{"compound": "BaSb2Te4", "space_group": "Pnma", "method": "ML-r2SCAN", "κL (avg., isotopically pure, 300 K, r2SCAN-BTE) [W/(m·K)]": 0.6}
{"compound": "triclinic Al3 Be2 Li3 S10 Zn2", "space_group": "P1, triclinic", "system": "temperature: 300", "method": "ML-r2SCAN", "κL (avg., isotopically pure, 300 K, r2SCAN-BTE) [W/(m·K)]": 12}
{"compound": "tetragonal Ag3 Ca3 F17 N6 Sr5", "space_group": "P-4m2, tetragonal", "system": "temperature: 300", "method": "ML-r2SCAN", "κL (avg., isotopically pure, 300 K, r2SCAN-BTE) [W/(m·K)]": 1.2}
{"compound": "tetragonal ordered Mg0.5Zn0.5Se", "space_group": "P-4m2, tetragonal", "method": "ML-r²SCAN+rVV10", "κL (avg., isotopically pure, 300 K, r2SCAN-BTE) [W/(m·K)]": 15}
{"compound": "monoclinic La4 N2 Se3", "space_group": "C2/m, monoclinic", "method": "ML-r²SCAN+rVV10", "κL (avg., isotopically pure, 300 K, r2SCAN-BTE) [W/(m·K)]": 4}
{"compound": "SrMn2S4", "space_group": "Fdd2", "system": "at 300 K", "method": "ML-r²SCAN+rVV10", "monoisotopic lattice thermal conductivity [W/(m·K)]": 2.4}
{"compound": "orthorhombic As1 Cd1 Ga1 S1", "space_group": "Pca21, orthorhombic", "method": "ML-r²SCAN+rVV10", "κL (avg., isotopically pure, 300 K, r2SCAN-BTE) [W/(m·K)]": 9}
{"compound": "orthorhombic Rb2 Se1", "space_group": "Pnma, orthorhombic", "system": "at T = 300 K", "method": "ML-r²SCAN+rVV10", "monoisotopic lattice thermal conductivity [W/(m·K)]": 0.5}
{"compound": "RbKMnS3", "space_group": "P-1", "system": "at 300 K", "method": "ML-r²SCAN+rVV10", "monoisotopic lattice thermal conductivity [W/(m·K)]": 0.7}
{"compound": "triclinic Cd1 In2 Te4", "space_group": "P-1, triclinic", "system": "temperature: 300", "method": "ML-r²SCAN+rVV10", "κL (avg., isotopically pure, 300 K, r2SCAN-BTE) [W/(m·K)]": 1.9}
{"compound": "trigonal Ge2 Mg2 Mn2 O9", "space_group": "P-3c1, trigonal", "system": "temperature: 300", "method": "ML-r2SCAN", "κL (avg., isotopically pure, 300 K, r2SCAN-BTE) [W/(m·K)]": 8}
{"compound": "triclinic Ba1 C2 S1 Se3 Si1", "space_group": "P1, triclinic", "system": "at T = 300 K", "method": "ML-r²SCAN+rVV10", "monoisotopic lattice thermal conductivity [W/(m·K)]": 0.9}
{"compound": "tetragonal Be3 Mg2 S4 Te1", "space_group": "I-4m2, tetragonal", "method": "ML-r²SCAN+rVV10", "κL (avg., isotopically pure, 300 K, r2SCAN-BTE) [W/(m·K)]": 20}
{"compound": "monoclinic K2 Pb1 Pu1 Se4", "space_group": "P2/m, monoclinic", "method": "ML-r²SCAN+rVV10", "κL (avg., isotopically pure, 300 K, r2SCAN-BTE) [W/(m·K)]": 1.5}
{"compound": "orthorhombic Ag2 B2 S3 Si1 Te2", "space_group": "Pnma, orthorhombic", "method": "ML-r²SCAN+rVV10", "κL (avg., isotopically pure, 300 K, r2SCAN-BTE) [W/(m·K)]": 0.9}
{"compound": "tetragonal I2 Li4 O1", "space_group": "I4/mmm, tetragonal", "system": "at T = 300 K", "method": "ML-r2SCAN", "monoisotopic lattice thermal conductivity [W/(m·K)]": 2.2}